Formula & Symmetry & Functional & Estimated band gap [eV] \\
\hline
PbSbN3 & P21 & ML-hybrid DFT (HSE06) & 1.23 \\